A fitted model's guesses for possibly hypothetical materials (not first-principles results):

According to ML-r²SCAN+rVV10, Na₂Zn₂GeSe₅ in I4̄ (temperature: 300) has a mean κ_lat at 300 K with no phonon–isotope scattering (r2SCAN phonon BTE) of 0.93 W/(m·K).